Estimates for ideal, clean interfaces

At the ML-r2SCAN+rVV10 level, a tetragonal NbPd$_{3}$(001)/tetragonal CoPt(001) stack shows an ideal work of separation of 6.06 J m-2.
According to ML-r2SCAN+rVV10, a cubic PbSe(111)/cubic AlSb(111)A stack has an ideal work of separation of 1.05 J m-2.